These calculated values have been blurred a little, so none is exact

* TaN, Ti substituting Ta and migrating via a Ta vacancy, WC-type: approximate r2SCAN diffusion barrier (within the (0 0 1) plane) 3.8 eV
* zinc-blende AlAs, Pd_int with charge 0: approximate r2SCAN (remark: The lowest form's or the saddle's largest moves, in the smaller cell and then in HSE06, add up to over 0.8 Å, so HSE06's value is less sure) long-range migration barrier (in all three dimensions) 0.16 eV
* Al2O3 (C2/m), Ca migration by the interstitial mechanism, θ-phase, charge +2: approximate r2SCAN migration barrier (along [0 1 0]) 1.17 eV
* BAs, interstitial Br atoms [-1], zinc-blende: approximate r2SCAN migration barrier (in all three dimensions) 0.96 eV
* hafnon, HfSiO4, interstitial Ta with charge +2, unpaired electrons: 1: approximate r2SCAN migration barrier (along [0 0 1]) 0.8 eV
* rutile SnO2, K_int(+1): approximate r2SCAN migration barrier (along [0 0 1]) 0.04 eV
* BN (F-43m), Ni_int in charge state 0, zinc-blende: approximate r2SCAN migration enthalpy (in all three dimensions) 1.27 eV
* GaP (F-43m), migration of interstitial tantalum, zinc-blende, charge 0, unpaired electrons: 1: approximate r2SCAN (remark: The search reached its limit of time before it had tried every likely hop, so a lower path is likelier than usual; If the spin changes on the way, to 3 unpaired electrons, the barrier in r2SCAN could be as low as 1.66 eV; If the spin changes on the way, to 3 unpaired electrons, the barrier in HSE06 could be as low as 1.70 eV) migration barrier (in all three dimensions) 2.15 eV
* monoclinic HfO2, O-site C with an adjacent O vacancy [0]: approximate HSE06 migration energy (along [0 1 0]) 2.46 eV
* SiGe (F-43m), P migration by the interstitial mechanism, ordered zinc-blende, charge +1: approximate HSE06 migration enthalpy (in all three dimensions) 0.35 eV
* La2O3, Al_La + V_La complex, q = -3, hexagonal: approximate HSE06 (remark: The lowest form's or the saddle's largest moves, in the smaller cell and then in HSE06, add up to over 0.8 Å, so HSE06's value is less sure) migration enthalpy (within the (0 0 1) plane) 1.29 eV
* zinc-blende InP, interstitial Mo, q = +1, unpaired electrons: 5: approximate HSE06 (remark: The test that the top is a first-order saddle didn't settle) migration barrier (in all three dimensions) 1 eV
* CdTe, -1 state of In_Cd with a neighbouring V_Cd, zinc-blende: approximate r2SCAN rate-limiting migration barrier (in all three dimensions) 1.2 eV
* MgO (Fm3̄m), interstitial vanadium diffusion, rock-salt, q=+2, unpaired electrons: 3: approximate HSE06 (remark: In r2SCAN a form with the displaced host atom further from the guest, or the host further rearranged, lies up to 0.2 eV below the lowest compact form) migration barrier (in all three dimensions) 1.56 eV
* GaAs (F-43m), Sb migration by the interstitial mechanism, zinc-blende, charge +1: approximate HSE06 migration barrier (in all three dimensions) 0.88 eV
* ZnO, S_O–V_O pair in charge state +2, wurtzite: approximate r2SCAN diffusion barrier (within the (0 0 1) plane) 1.48 eV
* anatase TiO2, Au interstitial carrying total charge +3: approximate r2SCAN migration barrier (in all three dimensions) 1.66 eV
* bixbyite In2O3, Zr_In–V_In pair in charge state -2: approximate r2SCAN migration barrier (in all three dimensions) 2.77 eV
* bulk 2H-WSe2, interstitially diffusing Sn carrying total charge +2: approximate HSE06 (remark: r2SCAN's barrier changed by -0.26 eV from the smaller supercell to the larger, so it may not be converged in the cell's size) long-range migration barrier (within the (0 0 1) plane) 1.05 eV
* CaF2, Ni(i) in charge state +2, fluorite-type, unpaired electrons: 2: approximate r2SCAN activation energy for migration (in all three dimensions) 1.96 eV
* GeO2 (P42/mnm), +1 state of the interstitial Ag atom, rutile: approximate r2SCAN kinetic barrier to long-range diffusion (along [0 0 1]) 0.05 eV
* Cu2O (Pn-3m), interstitial Mo [+2], cuprite: approximate r2SCAN (remark: The search reached its limit of time before it had tried every likely hop, so a lower path is likelier than usual) diffusion barrier (in all three dimensions) 1.82 eV
* ZnTe, Mo(i) in the 0 charge state, zinc-blende: approximate r2SCAN (remark: The search reached its limit of time before it had tried every likely hop, so a lower path is likelier than usual; At the highest saddle the closed shell isn't the lowest electronic state; If the spin changes on the way, to 4 unpaired electrons, the barrier in r2SCAN could be as low as 0.58 eV; If the spin changes on the way, to 4 unpaired electrons, the barrier in HSE06 could be as low as 0.59 eV; If the spin changes on the way, to 2 unpaired electrons, the barrier in r2SCAN in the smaller cell could be as low as 1.16 eV) hopping barrier for long-range diffusion (in all three dimensions) 1.46 eV
* NiSi2 (Fm-3m), Ge_Ni-V_Ni pair, fluorite-type: approximate r2SCAN (remark: In r2SCAN the search met a form with two or more host atoms on other elements' sites, 3.1 eV under the path's top) activation energy for migration (in all three dimensions) 3.98 eV
* Si2N2O (Cmc21), interstitial C atoms in the 0 charge state, orthorhombic: approximate HSE06 (remark: At the highest saddle the closed shell isn't the lowest electronic state) rate-limiting migration barrier (in all three dimensions) 3.44 eV
* Ti, W_Ti–V_Ti complex, hcp: approximate r2SCAN migration barrier (within the (0 0 1) plane) 0.48 eV
* Sc2O3 (Ia-3), +2 state of Cu interstitial, bixbyite, unpaired electrons: 1: approximate r2SCAN long-range migration barrier (in all three dimensions) 0.05 eV
* Ga2O3 (C2/m), Fe interstitial [+3], β-phase, unpaired electrons: 5: approximate r2SCAN energy barrier for diffusion (excluding formation) (along [0 1 0]) 1.18 eV
* monoclinic ZrO2, Ru atom at an interstitial site carrying total charge +1, unpaired electrons: 1: approximate r2SCAN migration barrier (within the (1 0 0) plane) 3.22 eV
* Si3N4, +1 state of the Fe interstitial, β-phase, unpaired electrons: 3: approximate HSE06 migration barrier (along [0 0 1]) 0.45 eV